Estimates, from a fitted model

The ML-estimated electron effective mass exhibited by Cd1.45Tb0.77In0.33Sn0.45O4 is 0.39 m₀.